# Surrogate-model predictions

Within ML-r²SCAN, Pb solute in Pt at 400 K is found to have a grain boundary segregation free energy of -0.62 eV.
Within ML-r²SCAN, F solute in Mo at 400 K is found to have a grain boundary segregation free energy of -2.68 eV.
Nb in Au at 550 K was studied in ML-r²SCAN, where its grain boundary segregation free energy equals -0.20 eV.
K solute in Ag at 500 K was studied in ML-r²SCAN, where its grain boundary segregation free energy equals -0.86 eV.
Within ML-r²SCAN, P solute in Pd at 800 K is found to have a grain boundary segregation free energy of -1.25 eV.
Within ML-r²SCAN, Tc in Ag at 450 K is found to have a grain boundary segregation free energy of -0.04 eV.
Within ML-r²SCAN, Sb solute in Cu at 700 K is found to have a grain boundary segregation free energy of -0.72 eV.
Within ML-r²SCAN, Li in Ag at 600 K is found to have a grain boundary segregation free energy of -0.09 eV.